Surrogate-model predictions

At the estimated HSE06 level, the nitrogen–tellurium complex (N_O–Te_O) in beta-gallium oxide (C2/m, no. 12) (remark: shallow levels aren't counted) shows a (4+/3+) charge transition level above the VBM of 0.54 eV. According to estimated HSE06, the tin–tellurium complex (Sn_Hf–Te_O) in monoclinic hafnium oxide (P2₁/c, no. 14) (remark: shallow levels aren't counted) has a (2+/0) charge transition level above the VBM of 1.89 eV. According to estimated HSE06, the beryllium–hydrogen complex (Be_Zr–Hᵢ) in monoclinic zirconia (P2₁/c, no. 14) (remark: shallow levels aren't counted) has a (-/3-) charge transition level above the VBM of 4.67 eV. According to surrogate HSE06, the iron–oxygen complex (Feᵢ–Oᵢ) in theta-alumina (remark: shallow levels aren't counted) has a (+/0) charge transition level above the VBM of 2.65 eV.